Provenance: each value below was estimated by a machine-learned model emulating the named method, and none was calculated or measured. Some random noise has been added.

The value we adopt for the ML-estimated HSE06 total complex binding energy (summed formation energies of the neutral constituents minus that of the neutral cluster) of the SeS3V cluster in diamond cubic Si (Fd-3m) is 10.9 eV.
Q: What is the ML-estimated HSE06 binding energy (neutral defects, energy cost of separating the pair) for a Pt atom occupying a Ge lattice site complexed with a Ru atom occupying a Si lattice site in zinc-blende Si₀.₅Ge₀.₅ (No. 216, ordered arrangement of the alloy atoms)? A: -0.08 eV.
If you need the binding energy of the complex (neutral pair from neutral constituents, energy cost of separating the pair) for vanadium at an interstitial site neighboring cobalt replacing silicon in zinc-blende SiGe (alloy with ordered site occupancy), ML-estimated HSE06 gives about 2.78 eV.
Note that the ML-estimated HSE06 pairing energy (neutral defects, positive = bound) for interstitial Al next to interstitial Zr in diamond-cubic Ge (Fd-3m) is about 1.3 eV.
When diamond-cubic Ge (Fd-3m) containing the Au_i defect attached to a single In3V defect (remark: all defects neutral) is treated with ML-estimated HSE06, the binding energy of the added interstitial is 3.29 eV.
Estimated binding energy (isolated defects minus complex) for neutral defects for a substitutional cobalt impurity at the silicon site adjacent to a hafnium interstitial defect in zinc-blende Si<sub>0.5</sub>Ge<sub>0.5</sub> (F-43m, an ordered alloy) (ML-estimated HSE06): 2.4 eV.
With exchange and correlation described by ML-estimated HSE06, the binding energy (positive if they attract) (between neutral defects) for the Au_Si–Na_Si center in Si is about 1.5 eV.
If you need the trapping energy (energy released when the neutral cluster binds one more neutral interstitial) for diamond-cubic Ge containing a single Ru interstitial attached to the Sn4V complex, ML-estimated HSE06 gives 2.3 eV.
Next is an interstitial Zr atom held at the P3V complex in Ge (remark: all defects neutral), where ML-estimated HSE06 puts the incremental interstitial binding energy at 3.17 eV.
Question: For a Cu_{Ge}-Nb_{Si} pair in zinc-blende Si0.5Ge0.5 (F-43m, no. 216, atomically ordered alloy), what is the pairing energy (neutral defects, > 0 is attractive) in ML-estimated HSE06? Answer: 1.9 eV.
For the pairing energy for neutral defects (> 0 is attractive) for Sc at an interstitial site neighboring a Sc-for-Ge substitution in zinc-blende Si0.5Ge0.5 (chemically ordered alloy), the ML-estimated HSE06 value is 2.1 eV.
Estimated cluster binding energy (isolated neutral vacancy and dopants minus the neutral cluster) for the vacancy-dopant cluster MgBeV in diamond-cubic Ge (Fd-3m) (ML-estimated HSE06): 2.63 eV.
For the F interstitial neighboring the Au interstitial (F(i)–Au(i)) in silicon, the E_bind (neutral pair from neutral constituents, > 0 is attractive) expected from ML-estimated HSE06 is 1.2 eV.
For the F$_{\mathrm{i}}$–Cd$_{\mathrm{Ge}}$ pair in diamond-cubic Ge, we find the ML-estimated HSE06 binding energy for neutral pair from neutral constituents (positive = bound) to be 1.1 eV.
If you need the pair binding energy for neutral pair from neutral constituents (energy cost of separating the pair) for a vacancy of Si next to Mg on Si's site in diamond cubic Si (Fd-3m), ML-estimated HSE06 gives about 2.4 eV.
When a vacancy with two Ge and two C on neighbouring lattice sites in Si is treated with ML-estimated HSE06, the total binding energy (energy released on assembling the neutral cluster from isolated neutral defects) is about 2.0 eV.
As for Be on Si's site next to Pt on Si's site in diamond cubic Si (Fd-3m), the binding energy E$_{b}$ for neutral pair from neutral constituents (energy cost of separating the pair) with ML-estimated HSE06 comes out at about 0.6 eV.
Turning to a substitutional vanadium impurity complexed with a substitutional Fe impurity in diamond cubic silicon, the ML-estimated HSE06 association energy for neutral defects (energy cost of separating the pair) amounts to about 2.5 eV.
